Task: estimate the ML-r2SCAN meta-GGA result for AlAu on amorphous HfO2 (remark: a learned potential made the glass; this method failed a lab check).
Answer: Φm,eff 3.66 eV

Q: What does ML-r2SCAN meta-GGA give for 4H-SiC(000-1) contacted by V3Ge?
A: The interfacial energy is 1.85 J m⁻².

Q: What does ML-HSE06 hybrid DFT give for monoclinic ordered YGa0.125Al0.875O3 (Cc) (remark: without LO-TO splitting)?
A: The top zone-centre optical mode is 780 1/cm.

Q: What does ML-r2SCAN meta-GGA give for cubic SrSi23 (210) (Pm-3n)?
A: The WF is 4.37 eV.

Task: estimate the ML-DFT (PBEsol) result for orthorhombic Mg5Fe3Sb2TePRh6 (Imm2).
Answer: enthalpy of formation -0.42 eV per atom

Q: What does ML-r2SCAN+rVV10 give for a film of MnIr(112) [P4/mmm] on Y3TaO7(100) [C2221], coincidence cell 2 (remark: this method failed a lab check)?
A: The work of separation is 1.78 J m⁻².

Q: What does ML-r2SCAN+rVV10 give for Cmcm ScGe2(010) on C2/m As2Te3(001) (remark: this method failed a lab check)?
A: The work of separation is 1.43 J m⁻².

Q: What does ML-r2SCAN+D4 give for monoclinic Mn4Bi3SbTe12I4 (Cm)?
A: The bulk modulus is 22.0 GPa.